Estimates, from a fitted model

For each compound: ML-estimated hardness H [gigapascals]; ML-estimated compression modulus [GPa]; ML-estimated total thermal conductivity [W m⁻¹ K⁻¹]
Yb$_2$Rh$_5$AlZr$_2$, 5.5 162 17.9
FeCuVGa, 5.2 157 9.1
RbCdAuO$_2$, 2.30 48.2 1.46
Se46Br32, 0.54 11.2 0.83
Tb$_3$Ti$_5$Si$_4$B$_{18}$, 19.9 187 30.4
Hf$_{2.85}$V$_{0.15}$O$_5$ (#12), 13.7 187 4.28
Ag2.76Na0.24Sb, 1.80 66 15.7
Tb$_3$AuCo$_3$Ge$_2$, 6.2 108 2.06
Ba$_{0.1}$Sr$_{0.9}$O, 4.69 90 3.39
CeZnAgTe$_3$, 1.51 38.4 0.84
Ba0.765Eu0.085Ir4As12, 8.4 134 4.43
Te$_{0.15}$Pt$_5$Se$_{3.85}$, 4.37 137 13.6
Y$_{0.6}$Mn$_{0.4}$AlFe$_2$, 8.0 117 8.1
V$_{4.3}$Pt$_{0.7}$SiB$_2$, 15.9 235 17.9
Cu$_6$Si$_5$ (#15), 7.9 123 43.0
molybdenum monocarbide (#187), 23.1 357 143